Estimates from a network trained on simulations for possibly hypothetical materials.

ML-r2SCAN+rVV10 with HSE06 band edges predicts that Ti(0001) on layered boron nitride-structured BN(0001) has a Φ_Bn of 2.60 eV.
ML-r2SCAN with HSE06 band edges gives a Ga_Hg center in Ga12Hg3Sb4Te3As8 [Cm] (at the chemical potential limit most favorable to the defect) (remark: further charges may be stable) a defect formation energy with E_F halfway between the VBM and CBM of 0.19 eV.
ML-DFT (r2SCAN) gives the Al host with V solute at T = 750 K a free energy change per solute atom on segregation from the bulk to grain boundaries of -0.22 eV.
ML-HSEsol gives Ca6Zn4Ga4O19 [R3] an estimated E_gap of 3.46 eV.
ML-DFT (r2SCAN) predicts that AlNb3(AsO4)6 [R3] has a bulk elastic modulus of 48.9 GPa.
ML-DFT (r2SCAN) predicts that the (103) surface of YPt2Zn4 [P42/mnm] has an E_vac − E_F of 4.01 eV.
ML-RPBE predicts that the (111) surface plane of ordered Sr0.25Ba0.75Si [Amm2] has an E_ads of CO (RPBE) of -0.83 eV.
ML-r2SCAN+rVV10 gives a C2/c Cu6Sn5(110)/Fm-3m Au(111) stack, lattice match 2 (remark: this method failed a lab check) an ideal work of separation of 2.05 J m⁻².
ML-hybrid DFT (HSE06) gives a Sn_Ir center in FeIrO4 [I41md] (remark: further charges may be stable) a (+1/0) donor level above the valence band of 0.28 eV.
ML-r2SCAN+rVV10 with HSE06 band edges predicts that Fe(110) on MgWO4(−111) has a Φ_Bn of 0.85 eV.
ML-DFT (r2SCAN) predicts that the crystalline Nb3ScC4/a-Al2O3 interface, with 7 interfacial O atoms per nm² (remark: a learned potential made the glass; this method failed a lab check) has an effective work function of 4.34 eV.
ML-DFT (r2SCAN) predicts that SnAs4P2O13 [P212121] has a static k value of 9.7.
ML-DFT (r2SCAN) gives Ag2Sc2ZrSe6 [C2/m] an estimated E_gap of 0.94 eV.
ML-r2SCAN+rVV10 gives the (114) surface plane of Ba2PdO2Cl2 [I4/mmm] an E_vac − E_F of 4.28 eV.
ML-hybrid DFT (HSE06) gives Sc6CoAs2 [P-62m] an estimated E_gap of 0.00 eV.
ML-DFT (r2SCAN) predicts that FeZrAsO6 [P42nm] has a static k value of 24.8.
ML-r2SCAN+rVV10, quasi-harmonic to first order gives TiNiPb [F-43m] a direction-averaged linear expansion coefficient α_L(300 K) computed with the r2SCAN functional of 8.9 ppm/K.
ML-r2SCAN+rVV10 gives Cu(001) on Li3PO4(110) (remark: this method failed a lab check) an ideal work of separation of 0.52 J m⁻².
ML-DFT (r2SCAN) gives the (10-1) surface of Sn2OIF [P21/c] (from the bulk band edges) a VBM depth below vacuum of 5.39 eV.
ML-DFT (r2SCAN) predicts that CaTiSb(AsO4)3 [R3c] has a hole mass of 5.2 mₑ.
ML-r2SCAN with HSE06's shift predicts that amorphous Si80Y20 oxide (remark: a learned potential made the glass; this method failed a lab check) has an estimated optical gap E_opt from Tauc extrapolation of 6.65 eV.
ML-r2SCAN+rVV10 predicts that amorphous C62Si30H8 at 2.803 g/cm³ (remark: a learned potential made the glass) has a ΔE_f of 0.39 eV/atom.
ML-r2SCAN+rVV10 gives Mg5Sn3P6Te2 [I-43m] an estimated E_gap of 1.51 eV.
ML-r2SCAN+rVV10 gives Bi2S5 [P21] a bulk elastic modulus of 25.0 GPa.
ML-HSE06+SOC gives a GaAs0.25P0.75/Al0.375Ga0.625As0.75P0.25 heterostructure grown on GaP(001) (remark: this method failed a lab check) a VBO (GaAs0.25P0.75 relative to Al0.375Ga0.625As0.75P0.25) of -0.14 eV.
ML-DFT (r2SCAN) gives an isolated Se impurity in Ag (silver) [P63/mmc] an enthalpy of dissolution of the solute from its elemental form of 0.10 eV.
ML-r2SCAN+rVV10 predicts that the (110) surface plane of FeAlN2 [I-42d] has a VBM depth below vacuum of 4.97 eV.
ML-DFT (r2SCAN) predicts that the Sc–Te antisite pair in Sc8Te3WO24 [P1] (charge: 0) has an antisite pair formation energy (nearby sites) of 1.99 eV.
ML-r2SCAN with HSE06's shift gives amorphous Hf38Al26Ti20Si16 oxide (remark: a learned potential made the glass; this method failed a lab check) an estimated optical gap E_opt from Tauc extrapolation of 4.39 eV.
ML-DFT (r2SCAN) predicts that Zn3H6Se2S4O24 [P21/c] (remark: without LO-TO splitting) has a maximum zone-center phonon frequency (no LO-TO splitting) of 3469 cm-1.
ML-r2SCAN and HSE06 gives LiCdInF6 [P42nm] a static k value of 7.0.
ML-DD-r2SCANH with spin-orbit coupling gives Rb6PtS2 [Immm] an estimated E_gap of 3.51 eV.